a NbRh3/SiGe(110) Schottky contact was studied in ML-r2SCAN with HSE06 band edges (remark: this method failed a lab check), where its electron barrier equals 0.76 eV. the junction between β-Al0.25In0.5Ga1.25O3 and β-(AlxGa1−x)2O3 (x = 0.375) on β-AlGaO3(010) was studied in an ML model of a dielectric-dependent hybrid+SOC (remark: this method failed a lab check), where its hole barrier from the first layer into the second equals 0.21 eV. Within ML-r2SCAN+rVV10 with HSE06 band edges, a hexagonal WS2(0001)/rhombohedral Tl2O(0001) heterostructure is found to have a valence offset (film less substrate) of -0.24 eV. Within ML-r2SCAN+rVV10, Zr3U9Ga2Te4 (P-62m) is found to have a predicted band gap of 0.00 eV. Ir2Mo3O12 (No. 198) was studied in ML-r2SCAN+rVV10, where its bulk modulus equals 64 GPa. Within ML-r2SCAN+rVV10 with HSE06 band edges, an Ir(001)/CaMoO4(112) stack is found to have an electron barrier of 1.19 eV. MgAu2O4 (No. 15) was studied in ML-DFT-r2SCAN, where its hole mass equals 2.64 m_e. Within ML-DFT-HSE06, aluminum replacing silicon (Al_Si) in Ag2HgSiS4 (No. 31) (remark: further charges may be stable) is found to have a transition level above valence band (+1/0) of 0.08 eV. the junction between InxGa1−xN (x = 0.125) and InxGa1−xN (x = 0.1875) on GaN(0001) was studied in ML-HSE06+SOC (remark: this method failed a lab check), where its electron barrier from the first layer into the second equals -0.17 eV. the GaN–amorphous ErO1.09N0.27 interface was studied in ML-r2SCAN with hybrid band edges (remark: a learned potential made the glass; this method failed a lab check; 4f levels left out), where its electron barrier equals 1.03 eV. Sc3SbO7 (No. 63) was studied in ML-DFT-r2SCAN, where its mean electron mass equals 1.68 electron masses. In0.6875Al0.3125As/GaSb on CdTe(001) was studied in ML-HSE06+SOC (remark: this method failed a lab check), where its hole barrier from the first layer into the second equals -0.49 eV. Zn2Au2W3MoS16 (No. 35) was studied in ML-r2SCAN+rVV10, where its predicted band gap equals 1.04 eV. Within ML-r2SCAN+rVV10, RbNbOCl4 (C2) is found to have a hole mass of 3.9 m_e. Ba2MnAg3AsS6 (No. 5) was studied in ML-DD-RSH-CAM with spin-orbit coupling, where its predicted band gap equals 1.56 eV. Within ML-DFT-HSE06, nitrogen replacing oxygen (N_O) in α-Li5AlO4 (remark: further charges may be stable) is found to have a transition level above valence band (0/-1) of 3.27 eV.